Estimated by a model fitted to DFT

At the ML-r2SCAN+rVV10 level, the Ce(001)/B-terminated aluminium diboride-structured MgB2(0001) interface (remark: this method has passed no lab check, and failed one on pairs that react) shows an interface separation energy of 5.12 J m⁻². According to ML-r2SCAN+rVV10, Fm-3m HfB12(100) on Fm-3m ZrN(100) has a work of separation per unit area of 2.93 J m⁻². At the ML-r2SCAN+rVV10 level, cubic SrHg(100) grown on tetragonal PaAs2(001) shows a work of separation per unit area of 1.45 J m⁻². According to ML-r2SCAN+rVV10, rhombohedral B(01-12) grown on orthorhombic SrCaSn(100) has a work of separation per unit area of 2.01 J m⁻². According to ML-r2SCAN+rVV10, Pnnm CuSe2(010) on P213 PdGa(100) has a work of separation per unit area of 0.96 J m⁻². According to ML-r2SCAN+rVV10, hexagonal HfB2(11-20) grown on tetragonal Y2BiO2(001) has a work of separation per unit area of 2.71 J m⁻². According to ML-r2SCAN+rVV10, orthorhombic CuTe(001) grown on tetragonal Cu2CdSnS4(001) (remark: this method failed a lab check: work of separation) has a work of separation per unit area of 0.28 J m⁻². At the ML-r2SCAN+rVV10 level, Cr(110) on Mo-ended MoB2(0001) (rhombohedral MoB2 structure) (remark: this method has passed no lab check, and failed one on pairs that react) shows an interface separation energy of 4.71 J m⁻². According to ML-r2SCAN+rVV10, cubic SrTl(111) grown on cubic SmRh(110) has a work of separation per unit area of 1.74 J m⁻². At the ML-r2SCAN+rVV10 level, Pm-3m Sc3InN(110) on P4/mbm Nb3B2(100) shows a work of separation per unit area of 3.42 J m⁻². At the ML-r2SCAN+rVV10 level, cubic YPt3(111) grown on cubic BaNbO3(110) shows a work of separation per unit area of 1.78 J m⁻². According to ML-r2SCAN+rVV10, monoclinic Ta6S(001) grown on rhombohedral PtCoO2(0001) has a work of separation per unit area of 7.32 J m⁻². According to ML-r2SCAN+rVV10, cubic Nb(110) grown on cubic SmRh(110) has a work of separation per unit area of 3.38 J m⁻². According to ML-r2SCAN+rVV10, orthorhombic BaAg2(112) grown on hexagonal Tm(0001) has a work of separation per unit area of 1.99 J m⁻². At the ML-r2SCAN+rVV10 level, Ni(111) on RhSi(110) (FeSi structure) (remark: this method has passed no lab check, and failed one on pairs that react) shows an interface separation energy of 3.68 J m⁻². At the ML-r2SCAN+rVV10 level, orthorhombic Ru4Si3(001) grown on hexagonal Ho(10-10) shows a work of separation per unit area of 3.94 J m⁻². At the ML-r2SCAN+rVV10 level, cubic PaIr3(100) grown on rhombohedral CuAlO2(01-12) (remark: this method failed a lab check: work of separation) shows a work of separation per unit area of 1.62 J m⁻². At the ML-r2SCAN+rVV10 level, hexagonal MoC(11-20) grown on tetragonal K2MgH4(001) (remark: this method failed a lab check: work of separation) shows a work of separation per unit area of 0.74 J m⁻². According to ML-r2SCAN+rVV10, monoclinic Pt3Si(11-1) grown on cubic Rb2O(111) (remark: this method failed a lab check: work of separation) has a work of separation per unit area of 0.81 J m⁻². According to ML-r2SCAN+rVV10, F-43m GaAs(111)B on R-3m Ba2PCl(0001) has a work of separation per unit area of 0.39 J m⁻². According to ML-r2SCAN+rVV10, cubic VRh3(110) grown on tetragonal BaMoO4(001) (remark: this method failed a lab check: work of separation) has a work of separation per unit area of 1.27 J m⁻². At the ML-r2SCAN+rVV10 level, orthorhombic YF3(010) grown on orthorhombic Te2SO7(010) shows a work of separation per unit area of 0.23 J m⁻². At the ML-r2SCAN+rVV10 level, cubic LuS(100) grown on tetragonal InGaSb2(100) [zincblende (110)] (remark: this method failed a lab check: work of separation) shows a work of separation per unit area of 1.03 J m⁻². At the ML-r2SCAN+rVV10 level, Fm-3m ZrC(100) on I41/amd ZrSiO4(110) (remark: this method failed a lab check: work of separation) shows a work of separation per unit area of 0.7 J m⁻².